ML-r2SCAN with HSE06 band edges gives a native N interstitial in Sr3Ga2N4 (#15) (remark: further charges may be stable) a (0/1-) acceptor level above the valence band of 1.7 eV.
ML-HSE06 predicts that a missing S atom in In2TeS4 (#87) (remark: further charges may be stable) has a (0/1-) acceptor level above the valence band of 1.5 eV.
ML-HSE06 gives I incorporated on the O sublattice in Tl2Bi2(SeO3)3F2 (#8) (remark: further charges may be stable) a (0/1-) acceptor level above the valence band of 2.5 eV.
ML-DD-RSH-CAM gives C incorporated on the O sublattice in double perovskite Sr2CoNbO6 (#225) (remark: further charges may be stable) a (0/1-) acceptor level above the valence band of 3.4 eV.